A fitted model's guesses (not first-principles results).

ML-r²SCAN run on Pd5CuSe in P4/mmm finished: shear elastic modulus = 43 GPa
ML-r²SCAN run on non-crystalline Hf₀.₆₂Al₀.₃₈O₀.₇₂N₀.₇₂ (remark: a learned potential made the glass) finished: static dielectric constant ε0 = 19
ML-r²SCAN with HSE06 band edges run on AuIn₂ on β-Ga₂O₃(2̄01) (remark: this method failed a lab check) finished: n-type Schottky barrier = 0.5 eV
ML-r²SCAN run on In₃Ca₂Y₂ in R3̄m finished: bulk modulus B0 = 42 GPa
ML-r²SCAN+rVV10 run on CdNaGeP₂(010) surface in P1̄, from the bulk band edges finished: VBM depth below vacuum = 4.3 eV
ML-r²SCAN+rVV10 run on amorphous Sb23Ge10In37Fe30 (remark: a learned potential made the glass) finished: Young's modulus = 51 GPa
ML-r²SCAN+rVV10 run on SnMgS₃ in R3̄, neutral V_S, S-rich chemical potentials finished: E_f = 2.2 eV
ML-HSE06 with spin–orbit coupling run on AlAsSb (Sb content 68.75%)/AlGaSb (Al content 6.25%) interface, coherently strained to (110)-oriented InAs (remark: this method failed a lab check) finished: conduction-band offset (second layer minus the first layer) = -0.2 eV